A fitted model's guesses for materials that may not exist:

We ran ML-hybrid DFT (HSE06) on C30H30O4 (P-1) and found that its predicted band gap is 3.34 eV.
When PdSc16W15N48 (P1) is calculated with ML-GW (G0W0@r²SCAN), the predicted band gap is 1.39 eV.
When Sc3TeCl7 (P3m1) is calculated with ML-hybrid DFT (HSE06), the predicted band gap is 3.27 eV.
We ran ML-hybrid DFT (HSE06) on Ag7Cl2F9 (Amm2) and found that its predicted band gap is 0.00 eV.
We ran ML-hybrid DFT (HSE06) on Li7Ti3N6 (P-31m) and found that its predicted band gap is 0.05 eV.
We ran ML-hybrid DFT (HSE06) on AlGa4As5 (Imm2) and found that its predicted band gap is 1.59 eV.
When K2W2O7 (P21/c) is calculated with ML-hybrid DFT (HSE06), the predicted band gap is 3.87 eV.
When C13H10Cl2O3S (P-1) is calculated with ML-hybrid DFT (HSE06), the predicted band gap is 4.37 eV.